Surrogate-model predictions

Fm-3m NbN(100) on P63/mmc Pm(0001) | ML-estimated r2SCAN+rVV10 | work of interfacial separation: 2.34 J/m²
MAX-phase Zr2InN(0001) on cubic V3Sn(100) | ML-estimated r2SCAN+rVV10 | work of interfacial separation: 3.66 J/m²